# Values estimated by a neural network for materials that may not exist (not first-principles results)

With ML-r²SCAN, we obtain for Y4PdSeS2 [P2/m] a Young's modulus (Y) of 107 GPa.

Calculations on InPt5 [Cmmm] with ML-r²SCAN yield a Young's modulus (Y) of 171 GPa.

Calculations on Fe9Al3O2 [P-3m1] with ML-r²SCAN yield a Young's modulus (Y) of 148 GPa.

With ML-r2SCAN+rVV10, we obtain for K6CdBi5 [I4mm] a Young's modulus (Y) of 22.2 GPa.

Calculations on Ti3Zn2Al2 [Immm] with ML-r²SCAN yield a Young's modulus (Y) of 196 GPa.

Calculations on InAu₃Pt₄ [P4/mmm] with ML-r²SCAN yield a Young's modulus (Y) of 111 GPa.

With ML-r2SCAN+U, we obtain for ZnNb₁₈Mn₄Pa₅O₄₀ [Cmm2] a Young's modulus (Y) of 203 GPa.

With ML-r²SCAN, we obtain for Cu₄Ni₂Ti₃ [P2] a Young's modulus (Y) of 152 GPa.

With ML-r²SCAN, we obtain for Gd3GaO6 [P-1] a Young's modulus (Y) of 149 GPa.

With ML-r2SCAN+rVV10, we obtain for yttrium oxyorthogermanate (Y₂GeO₅) [C2/c] a Young's modulus (Y) of 129 GPa.

With ML-r2SCAN+U, we obtain for BaCrTeO6 [P-31c] a Young's modulus (Y) of 107 GPa.

Calculations on Ti₂ThB₄ [Immm] with ML-r²SCAN yield a Young's modulus (Y) of 367 GPa.